Surrogate-model predictions

Task: estimate the surrogate r2SCAN+rVV10 result for Pnma CaZrO3(100) on Cmm2 V2MoO8(010).
Answer: ideal work of separation 1.94 J/m2

Task: estimate the surrogate r2SCAN+rVV10 result for P63/mmc Zn(0001) on I4/mcm Zr2Si(001).
Answer: ideal work of separation 3.02 J/m2

Task: estimate the surrogate r2SCAN+rVV10 result for BaS(100) covered by W2B(101) (remark: this method failed a lab check: work of separation).
Answer: ideal work of separation 1.5 J/m2

Q: What does surrogate r2SCAN+rVV10 give for Fm-3m ScAs(100) on P-3m1 Sm2O2Se(01-11) (remark: this method failed a lab check: work of separation)?
A: The ideal work of separation is 1.05 J/m2.

Task: estimate the surrogate r2SCAN+rVV10 result for RbAu(100) covered by AlB2-type YSi2(10-10) (remark: this method failed a lab check: work of separation).
Answer: ideal work of separation 1.35 J/m2

Task: estimate the surrogate r2SCAN+rVV10 result for PdS2(001) covered by WO3(001).
Answer: ideal work of separation 0.3 J/m2

Q: What does surrogate r2SCAN+rVV10 give for MgH2(110) covered by hexagonal NbN(10-11) (remark: this method failed a lab check: work of separation)?
A: The ideal work of separation is 2.19 J/m2.

Task: estimate the surrogate r2SCAN+rVV10 result for Sr2Nb2O7(010) covered by NbSe3(001) (remark: this method failed a lab check: work of separation).
Answer: ideal work of separation 0.33 J/m2

Task: estimate the surrogate r2SCAN+rVV10 result for GaP(111)B covered by TaO2(110) (remark: this method failed a lab check: work of separation).
Answer: ideal work of separation 0.75 J/m2

Q: What does surrogate r2SCAN+rVV10 give for I4/mmm Gd2BiO2(103) on I4/mmm MoSi2(001)?
A: The ideal work of separation is 1.62 J/m2.

Q: What does surrogate r2SCAN+rVV10 give for R-3m AgScO2(0001) on Pmna PdP2O6(210)?
A: The ideal work of separation is 0.91 J/m2.

Task: estimate the surrogate r2SCAN+rVV10 result for Cmcm YGe3(010) on I-42m Cu2CdGeTe4(001) (remark: this method failed a lab check: work of separation).
Answer: ideal work of separation 1.86 J/m2